Surrogate-model predictions

cubic ScPd3(100)/cubic Si(111) / ML-predicted r²SCAN+rVV10 (remark: this method failed a lab check: work of separation) / work of separation (WoS) 3.41 J m-2
fcc Ag(100)/cubic SrPd2(100) / ML-predicted r²SCAN+rVV10 / work of separation (WoS) 2.31 J m-2
orthorhombic CaZrO3(001)/rhombohedral CaCN2(11-20) / ML-predicted r²SCAN+rVV10 / work of separation (WoS) 1.35 J m-2
orthorhombic NiSi(111)/trigonal Ag2F(01-11) / ML-predicted r²SCAN+rVV10 / work of separation (WoS) 2.31 J m-2
Ta(110)/Mo2N(100) / ML-predicted r²SCAN+rVV10 (remark: this method has passed no lab check, and failed one on pairs that react) / interfacial cleavage energy 4.45 J m-2
orthorhombic Ca2SiO4(100)/tetragonal CdSnAs2(110) / ML-predicted r²SCAN+rVV10 / work of separation (WoS) 0.53 J m-2
hexagonal Nb2AlC(0001)/hexagonal Dy(10-10) / ML-predicted r²SCAN+rVV10 / work of separation (WoS) 3.2 J m-2
orthorhombic VB(010)/orthorhombic SrSi6N8(100) / ML-predicted r²SCAN+rVV10 (remark: this method failed a lab check: work of separation) / work of separation (WoS) 3.11 J m-2